Machine-learning estimates, not calculations

{"formula": "cubic Ir(110) on top of hexagonal Ru7B3(11-20)", "xc": "ML-r²SCAN+rVV10", "work of separation [J/m^2]": 5.57}
{"formula": "Pnma TiB(001) on Fm-3m NdTe(100)", "xc": "ML-r²SCAN+rVV10", "work of separation [J/m^2]": 2.13}
{"formula": "film of Ce(001) on WO2(111)", "xc": "ML-r²SCAN+rVV10", "remark": "this method has passed no lab check, and failed one on pairs that react", "work of separation [J/m^2]": 2.63}
{"formula": "tetragonal TiAl3(112) on top of fcc Co(100)", "xc": "ML-r²SCAN+rVV10", "work of separation [J/m^2]": 4.04}